These calculated values have been blurred a little, so none is exact

Q: What does approximate HSE06 give for the P–Si complex (P_C–Si_C) in 4H-silicon carbide (space group P63mc)?
A: The Eb for (P_C–Si_C)^{+} from P_C^{+} + Si_C^{0} (energy released on pairing) is 0.04 eV.

Task: estimate the approximate HSE06 result for the S–Ga complex (S_O–Ga_i) in β-gallium oxide (space group C2/m) (remark: S_O–Ga_i(+7) may not be converged; S_O–Ga_i(+5) may not be converged).
Answer: trap depth Ec − Et (5+/7+) 3.96 eV

Q: What does approximate HSE06 give for the Ca–Ti complex (Ca_Al–Ti_Al) in α-alumina (space group R-3c)?
A: The trap depth Ec − Et (2-/-) is 1.11 eV.

Q: What does approximate HSE06 give for Nb replacing Zr in baddeleyite (zirconia)?
A: The trap level Et − Ev (0/+) is 3.32 eV.

Q: What does approximate HSE06 give for migration of the Zn interstitial in zinc-blende boron nitride (q=+2)?
A: The 3D migration barrier is 1.84 eV.

Q: What does approximate HSE06 give for the Al–Y complex (Al_Hf–Y_Zr) in ordered Hf0.5Zr0.5O2 (space group Pc) (ordered arrangement of the alloy atoms) (remark: the host may rearrange around Al_Hf–Y_Zr(0))?
A: The Eb for neutral defects (energy released on pairing) is 0.99 eV.

Q: What does approximate r²SCAN give for B migration by the vacancy mechanism in La2O3 (space group P-3m1) (hexagonal, on La's site, paired with a vacancy of La, charge -3)?
A: The ΔEm for migration in the (0 0 1) plane is 1.43 eV.

Task: estimate the approximate HSE06 result for the Cd–Li complex (Cd_Ga–Li_i) in α-gallium nitride.
Answer: Eb for (Cd_Ga–Li_i)^{+} from Cd_Ga^{0} + Li_i^{+} (energy released on pairing) 0.21 eV

Task: estimate the approximate HSE06 result for the C–W complex (C_O–W_Hf) in monoclinic hafnium oxide (remark: C_O–W_Hf can rearrange into a lower defect).
Answer: Eb for (C_O–W_Hf)^{-} from C_O^{2-} + W_Hf^{+} (energy released on pairing) 2.17 eV

Task: estimate the approximate HSE06 result for the B–Ga complex (B_Si–Ga_Si) in diamond cubic silicon (space group Fd-3m).
Answer: Eb for (B_Si–Ga_Si)^{-} from B_Si^{-} + Ga_Si^{-} + h⁺ (energy released on pairing) -0.13 eV

Task: estimate the approximate HSE06 result for the C–Ga complex (C_Si–Ga_Si) in alpha-quartz silica (remark: the host may rearrange around C_Si–Ga_Si(+1)).
Answer: trap depth Ec − Et (0/+) 7.21 eV

Task: estimate the approximate r²SCAN result for migration of the S interstitial in zinc-blende gallium arsenide (q=0).
Answer: 3D migration barrier 0.85 eV